# Output of a DFT surrogate for known or invented materials (not first-principles results)

Compound & Space group & System & Functional & Remark & Result \\
\hline
BaAl4O7 & C2/c & - & ML-DFT-r2SCAN & - & mean linear thermal expansion at 300 K 3.5 ppm/K \\
amorphous Hf85Co15 oxide & - & - & ML-r2SCAN+rVV10 & a learned potential made the glass & density 9.16 g/cm³ \\
Fm-3m Cu(111) on I4/m Ba2CaWO6(001) & - & - & ML-r2SCAN+rVV10 & this method failed a lab check & work of separation 1.04 J/m² \\
Ca$_{32}$Mg$_{3}$GaAg$_{8}$ & P4/mmm, No. 123 & - & ML-revTPSS & - & formation energy -0.13 eV/atom \\
Mg$_{4}$Ta$_{2}$O$_{9}$ & P-3c1, No. 165 & Na interstitial defect ($\mathrm{Na_{i}}$) & an ML model of the study of a defect (r2SCAN, against HSE06's band edges) & further charges may be stable & defect's formation energy in mid-gap, under the growth that favours it 0.64 eV \\
KNiO$_{2}$ & P-1, No. 2 & - & ML-DFT-r2SCAN & - & formation energy -1.29 eV/atom \\
Cs$_{2}$MgBr$_{4}$ & I4/mmm, No. 139 & (1 0 2) slab & ML-DFT-r2SCAN & - & surface energy 0.15 J/m2 \\
a-Ti$_{0.6}$Ta$_{0.4}$O$_{1.89}$N$_{0.21}$/GaN interface & - & - & ML-r2SCAN with hybrid band edges & a learned potential made the glass; this method failed a lab check & electron barrier 0.64 eV \\
Li7TeO5 & Pmm2 & - & ML-r2SCAN, quasi-harmonic to first order & - & mean linear thermal expansion at 300 K by r2SCAN 20.5 10⁻⁶/K \\
Ca$_{3}$Hf$_{3}$Pd$_{2}$Ru & Fddd, No. 70 & (1 0 1) slab & ML-RPBE & - & adsorption energy of CH3 by RPBE 0.11 eV \\
1L-HfS$_{2}$ in contact with TiSe$_{2}$ & - & - & ML-r2SCAN+rVV10 with HSE06 band edges & this method failed a lab check & electron barrier 0.58 eV \\
Cu3O & Cmmm & - & ML-DFT-r2SCAN & - & predicted band gap 0.00 eV \\
Hf$_{2}$N$_{2}$S & Immm, No. 71 & S vacancy (VS) & ML-DFT-HSE06 & further charges may be stable & transition level above valence band (0/-1) 2.85 eV \\
amorphous Ga66W17Ge17 oxide & - & - & ML-r2SCAN+rVV10 & a learned potential made the glass & formation energy -1.98 eV/atom \\
ordered CuGaSe$_{1.5}$S$_{0.5}$ & C2, No. 5 & N-for-S substitution (NS) & ML-r2SCAN with HSE06 band edges & further charges may be stable & transition level above valence band (0/-1) 0.08 eV \\
V$_{2}$O$_{3}$(SeO$_{4}$)$_{2}$ & R-3m, No. 166 & - & ML-DFT-r2SCAN & - & electron effective mass 2.15 m_e \\